A fitted model's guesses for real and hypothetical materials

Q: What does ML-PBEsol give for Ir2TiO6 in P-421m, tetragonal?
A: The shear modulus of elasticity is 96 GPa.

Task: estimate the ML-r2SCAN result for Cr4Gd4SiO20 in C2/m, monoclinic.
Answer: shear modulus of elasticity 33.1 GPa

Task: estimate the ML-r2SCAN result for RhSn8Ge7F48 in Fmmm.
Answer: shear modulus of elasticity 13.0 GPa

Q: What does ML-r2SCAN give for Pt6Th6Sb17 in I-43m, cubic?
A: The shear modulus of elasticity is 45.2 GPa.

Task: estimate the ML-r2SCAN result for Ir4ScLa2Ge3 in P-4m2, tetragonal.
Answer: shear modulus of elasticity 51 GPa

Task: estimate the ML-r2SCAN result for EuGe3 in P63/mmc, hexagonal.
Answer: shear modulus of elasticity 26.0 GPa

Task: estimate the ML-r2SCAN result for W3Ba2Rb2O12 in P213, cubic.
Answer: shear modulus of elasticity 15.7 GPa

Task: estimate the ML-r²SCAN+rVV10 result for SrCa2I6 in Pm, monoclinic.
Answer: shear modulus of elasticity 8.1 GPa

Task: estimate the ML-r2SCAN result for GaIn3V3Al in P-6m2, hexagonal.
Answer: shear modulus of elasticity 58 GPa

Q: What does ML-r2SCAN give for Ga2Pd5LiGd in P4/mmm, tetragonal?
A: The shear modulus of elasticity is 43.1 GPa.

Q: What does ML-r²SCAN+rVV10 give for InMg2AgTe4 in R3m, rhombohedral?
A: The shear modulus of elasticity is 10.8 GPa.

Q: What does ML-r2SCAN give for Y4BP5 in P-6, hexagonal?
A: The shear modulus of elasticity is 56 GPa.

Q: What does ML-r²SCAN+rVV10 give for S3Te4 in Pmmm?
A: The shear modulus of elasticity is 9.3 GPa.

Q: What does ML-r2SCAN give for ZnV2Rh2 in I4/mmm, tetragonal?
A: The shear modulus of elasticity is 81 GPa.

Task: estimate the ML-r2SCAN result for TcMo2Co in Cm, monoclinic.
Answer: shear modulus of elasticity 109 GPa

Task: estimate the ML-r2SCAN result for HfOTe in P4/nmm.
Answer: shear modulus of elasticity 27.4 GPa

Q: What does ML-PBEsol give for Pt9IrMg in I4/mmm, tetragonal?
A: The shear modulus of elasticity is 92 GPa.

Task: estimate the ML-r2SCAN result for Ga2FeSi2 in Cmcm, orthorhombic.
Answer: shear modulus of elasticity 72 GPa

Task: estimate the ML-r²SCAN+rVV10 result for Sb3Te7 in C2.
Answer: shear modulus of elasticity 11.3 GPa

Task: estimate the ML-r2SCAN result for NaSr5Ni8Mg4Ge7As5 in P4mm.
Answer: shear modulus of elasticity 34.2 GPa

Q: What does ML-r2SCAN give for Co2La5 in C2/c, monoclinic?
A: The shear modulus of elasticity is 12.8 GPa.

Task: estimate the ML-r²SCAN+U result for Ti5Cu2O11 in C2/m, monoclinic.
Answer: shear modulus of elasticity 40.6 GPa

Task: estimate the ML-r²SCAN+rVV10 result for Pt2Rh2MgY in Imm2, orthorhombic.
Answer: shear modulus of elasticity 73 GPa

Q: What does ML-r²SCAN+rVV10 give for MoZrTe4 in P-6m2, hexagonal?
A: The shear modulus of elasticity is 21.4 GPa.

Task: estimate the ML-r2SCAN result for V6SnO12 in I4/m, tetragonal.
Answer: shear modulus of elasticity 71 GPa

Task: estimate the ML-r2SCAN result for Ga4AuCoSc2 in Amm2, orthorhombic.
Answer: shear modulus of elasticity 60 GPa

Task: estimate the ML-r²SCAN+rVV10 result for C22H16N6O10Zn in P-1.
Answer: shear modulus of elasticity 8.6 GPa

Q: What does ML-r2SCAN give for RuHfPd2 in Fm-3m, cubic?
A: The shear modulus of elasticity is 68 GPa.

Q: What does ML-r2SCAN give for Nb24NiS49 in P-4, tetragonal?
A: The shear modulus of elasticity is 26.7 GPa.

Q: What does ML-r²SCAN+rVV10 give for PdTa2Se4S2 in C2/m, monoclinic?
A: The shear modulus of elasticity is 23.3 GPa.

Task: estimate the ML-r2SCAN result for Zn2Pd6B in R-3, rhombohedral.
Answer: shear modulus of elasticity 42.4 GPa

Task: estimate the ML-r2SCAN result for Ni3Pt4 in R3, rhombohedral.
Answer: shear modulus of elasticity 76 GPa